Learned estimates of DFT results for possibly hypothetical materials (not calculations).

* a-SiO<sub>2</sub>–K<sub>2</sub>O–WO<sub>3</sub>–Y<sub>2</sub>O<sub>3</sub> (58.9 mol% SiO<sub>2</sub>, 17.2 mol% K<sub>2</sub>O, 18.4 mol% WO<sub>3</sub>, 5.5 mol% Y<sub>2</sub>O<sub>3</sub>): ML-r2SCAN with HSE06's shift (remark: a learned potential made the glass; this method failed a lab check) predicted optical band gap (Tauc) 4.77 eV
* a-Si0.77Sr0.18Ti0.05O1.82: ML-r2SCAN with HSE06's shift (remark: a learned potential made the glass; this method failed a lab check) predicted optical band gap (Tauc) 4.85 eV
* a-Ge3Sb32Si22Te43: ML-r2SCAN with HSE06's shift (remark: a learned potential made the glass; this method failed a lab check) predicted optical band gap (Tauc) 0.66 eV
* a-As8Si13Te79: ML-r2SCAN with HSE06's shift (remark: a learned potential made the glass; this method failed a lab check) predicted optical band gap (Tauc) 0.74 eV
* a-Ta0.56Ca0.44OxNy (N/(N+O) = 0.26): ML-r2SCAN with HSE06's shift (remark: a learned potential made the glass; this method failed a lab check) predicted optical band gap (Tauc) 3.90 eV
* a-Nb0.59Y0.23B0.18O2.09: ML-r2SCAN with HSE06's shift (remark: a learned potential made the glass; this method failed a lab check) predicted optical band gap (Tauc) 4.35 eV
* a-B0.62Si0.38OxNy (N/(N+O) = 0.42): ML-r2SCAN with HSE06's shift (remark: a learned potential made the glass; this method failed a lab check) predicted optical band gap (Tauc) 5.06 eV
* a-As49Se21Te30: ML-r2SCAN with HSE06's shift (remark: a learned potential made the glass; this method failed a lab check) predicted optical band gap (Tauc) 0.91 eV
* a-Nb0.59Ti0.22Hf0.19O2.295: ML-r2SCAN with HSE06's shift (remark: a learned potential made the glass; this method failed a lab check) predicted optical band gap (Tauc) 4.17 eV
* amorphous Zr61Hf21La13Ti5 oxide: ML-r2SCAN with HSE06's shift (remark: a learned potential made the glass; this method failed a lab check) predicted optical band gap (Tauc) 4.81 eV
* a-Al0.72Ti0.28O1.64: ML-r2SCAN with HSE06's shift (remark: a learned potential made the glass; this method failed a lab check) predicted optical band gap (Tauc) 4.32 eV
* amorphous Fe78B19Zr3 oxynitride with 20% N: ML-r2SCAN with HSE06's shift (remark: a learned potential made the glass; this method failed a lab check) predicted optical band gap (Tauc) 3.50 eV
* amorphous Fe oxynitride with 17% N: ML-r2SCAN with HSE06's shift (remark: a learned potential made the glass; this method failed a lab check) predicted optical band gap (Tauc) 3.34 eV
* a-Ta0.53P0.47O2.5: ML-r2SCAN with HSE06's shift (remark: a learned potential made the glass; this method failed a lab check) predicted optical band gap (Tauc) 4.78 eV
* a-Si0.68Al0.18B0.14OxNy (N/(N+O) = 0.22): ML-r2SCAN with HSE06's shift (remark: a learned potential made the glass; this method failed a lab check) predicted optical band gap (Tauc) 5.82 eV
* amorphous Ni66Si34 oxide: ML-r2SCAN with HSE06's shift (remark: a learned potential made the glass; this method failed a lab check) predicted optical band gap (Tauc) 4.54 eV
* a-Al0.38Si0.27Hf0.26Zr0.09OxNy (N/(N+O) = 0.42): ML-r2SCAN with HSE06's shift (remark: a learned potential made the glass; this method failed a lab check) predicted optical band gap (Tauc) 3.94 eV
* a-Si0.8B0.16P0.04O1.94: ML-r2SCAN with HSE06's shift (remark: a learned potential made the glass; this method failed a lab check) predicted optical band gap (Tauc) 8.17 eV
* a-Ge56S25Si13Sn6: ML-r2SCAN with HSE06's shift (remark: a learned potential made the glass; this method failed a lab check) predicted optical band gap (Tauc) 0.64 eV
* a-Ge10S16Sb30Se44: ML-r2SCAN with HSE06's shift (remark: a learned potential made the glass; this method failed a lab check) predicted optical band gap (Tauc) 1.60 eV
* a-Zr0.58Ti0.25Ta0.17O2.085: ML-r2SCAN with HSE06's shift (remark: a learned potential made the glass; this method failed a lab check) predicted optical band gap (Tauc) 4.40 eV
* a-BOxNy (N/(N+O) = 0.18): ML-r2SCAN with HSE06's shift (remark: a learned potential made the glass; this method failed a lab check) predicted optical band gap (Tauc) 5.92 eV
* amorphous Si70N21Ni9 oxide: ML-r2SCAN with HSE06's shift (remark: a learned potential made the glass; this method failed a lab check) predicted optical band gap (Tauc) 5.10 eV
* amorphous Ge40Ti15Te45: ML-r2SCAN with HSE06's shift (remark: a learned potential made the glass; this method failed a lab check) predicted optical band gap (Tauc) 0.73 eV